Estimates, from a fitted model

# ML-estimated static dielectric constant ε(0); ML-estimated room-temperature thermal conductivity [W/(m K)]; ML-estimated formation enthalpy [eV/at.]; ML-estimated band gap [eV]
GeO0.5Se1.5 is 8.7 2.14 -0.65 2.43
Ba3Nb2CuO9 is 35.0 2.17 -2.93 2.52
Cd3P1.9As0.1 is 20.3 2.27 -0.21 0.57
YSnTaO6 is 18.8 4.56 -3.01 4.20
MgTiNb2O8 is 24.9 2.09 -3.06 3.63
PtO0.4S0.6 is 13.2 11.4 -0.37 1.01
Ca2NiCoO4 is 14.8 3.95 -2.26 2.21
CsFe4O10 is 12.6 3.35 -1.32 0.81
Ca3Mn1.97Ru0.03O7 is 23.0 3.17 -2.68 1.25
NdYMoO5 is 17.9 2.91 -3.20 0.97
SrNO3F is 6.4 1.49 -1.81 4.61
MgWS4 is 10.3 2.60 -0.86 2.05
Ce0.68Sm0.32O1.925 is 23.5 6.7 -3.80 3.15
Ca2BeWS6 is 11.7 1.35 -1.37 2.13
Sn0.3Ir0.7O2 is 13.8 32.8 -1.11 1.00
BaNb2Bi2O9 is 180 1.30 -2.44 3.39
CuGa0.71Al0.29O2 is 9.3 4.99 -1.81 2.64
ordered Sr1.5Ca0.5SiO4 is 12.2 2.11 -3.41 6.80
Ce3N4 is 29.4 4.56 -1.65 1.47
Sr2GdTaO6 is 28.4 2.50 -3.45 4.66
ErAlO3 is 15.6 6.7 -3.77 7.85
Zn2GeS4 is 8.8 3.53 -0.79 3.12
Gd2ScCoO6 is 20.1 2.63 -3.25 2.65
Sr2MgTi2O7 is 54 2.43 -3.37 3.49
Ca4GdAl3O10 is 12.3 2.09 -3.48 6.19
BiO2Cl is 28.1 1.51 -0.85 2.63
Bi0.03Gd0.97VO4 is 11.5 7.5 -3.13 3.67
Ba2TeZnO6 is 16.4 3.11 -2.36 3.66
MgTePtS6 is 15.6 3.42 -0.46 1.38
Mn0.95Zn0.05F2 [Fm-3m] is 7.7 4.15 -2.94 8.96
Rb3Na13Zn6In2O17 is 9.4 1.90 -1.70 3.15
ordered ZnSn0.25Ge0.75Sb0.5P1.5 is 13.9 4.88 -0.22 1.38